Learned estimates of DFT results

Q: What does ML-r2SCAN+rVV10 give for GeSn2Te3 (Immm)?
A: The E_form (SOC) is -0.15 eV per atom.

Task: estimate the ML-r2SCAN result for BaCa(SiO3)F2 (Pmn21).
Answer: Debye temperature 395 K